ML estimates for materials that may not exist (not simulated directly).

amorphous Sn25In8Se67
functional: ML-r²SCAN+rVV10
remark: a learned potential made the glass
formation energy: -0.3 eV/atom